Estimates, from a fitted model

compound | ML-estimated elastic stiffness constant C12 [GPa]
Co0.68Zr1.02As | 107
Al2Pd | 91
In2MoF12 | 13.9
Zr0.95Ti0.05 (P6_3/mmc, #194) | 70
Cd2Ge | 38.1
Cs0.03Na0.97F | 22.0
Au0.03Cu0.97 | 123
GaN0.85O0.15 | 127